Estimates for ideal, clean interfaces

* cubic Si(100)/orthorhombic SnS(100): ML-r²SCAN+rVV10 work of separation 0.8 J/m²
* Fm-3m TaC(100) on Fm-3m Rb2TeCl6(100): ML-r²SCAN+rVV10 (remark: this method failed a lab check: work of separation) work of separation 0.4 J/m²
* trigonal Sb2Te(0001)/cubic AuZn(110): ML-r²SCAN+rVV10 work of separation 0.8 J/m²
* Im-3m Cr(100) on R-3m KDyS2(0001): ML-r²SCAN+rVV10 (remark: this method failed a lab check: work of separation) work of separation 0.3 J/m²
* Fm-3m Rh(110) on Pa-3 CuS2(100): ML-r²SCAN+rVV10 work of separation 2.8 J/m²
* Fd-3m YIr2(110) on Fm-3m Ir(100): ML-r²SCAN+rVV10 work of separation 4.7 J/m²
* hcp Lu(0001)/trigonal IrGe4(0001): ML-r²SCAN+rVV10 work of separation 3.7 J/m²
* cubic RuS2(100)/PbFCl-type CaHBr(001): ML-r²SCAN+rVV10 work of separation 0.6 J/m²